Estimates, from a fitted model

# ML-estimated band gap [electron volts]; ML-estimated characteristic Debye temperature [kelvin]; ML-estimated heat of formation [eV/at.]
Bi0.92As0.08TaO4: 3.30, 329, -2.33
CdIn4As4Se: 0.50, 222, -0.36
Ga4HgP4S: 1.91, 336, -0.50
GaP0.33Sb0.67: 1.07, 314, -0.31
SrAlSi0.92Ge0.08H: 0.60, 396, -0.48
Ca4Sb3S6.4O1.6Cl: 2.22, 250, -1.63
Na1.5K3.5CoSO2: 1.67, 257, -1.29
GeIn2S3: 1.59, 221, -0.56